Compound	Symmetry	Theory	Shear modulus [GPa]
MnTc2	Cmcm, orthorhombic	ML-GGA-PBEsol	146
AuRuS2	R-3m, rhombohedral	ML-r²SCAN	37.6
Na8SnO6	P63cm, hexagonal	ML-r²SCAN+D4	27.1
Al5Si18Ge12	Pca21	ML-GGA-PBEsol	46.7
Cr2Os2O11	R-3m	ML-r²SCAN+U+rVV10	40.9
Ca4CuAu3	Pmm2	ML-r²SCAN	21.0
CaCd2ZnSe4	I-4, tetragonal	ML-r²SCAN+rVV10	9.8
Mn2Ti3V(PO4)6	P1, triclinic	ML-r²SCAN+U	55
Ca3Sc6Ga12Cu2Au4	Cm, monoclinic	ML-r²SCAN	51
ordered MgTe0.2Se0.8	I-4m2, tetragonal	ML-r²SCAN+rVV10	16.5
Na6Li4Cr5O20	P21	ML-r²SCAN	15.9
Sr6P2H	Fm-3m, cubic	ML-r²SCAN	16.5